* a-ZrO2 with a crystalline NbTaN2 overlayer: ML-r²SCAN (remark: a learned potential made the glass; this method failed a lab check) effective work function 3.89 eV